formula	symmetry	theory	direct-transition absorption onset at α = 1 × 10⁴ cm⁻¹ [eV]
FeHfTe	F-43m	ML-r2SCAN shifted to the HSE06 gap	2.3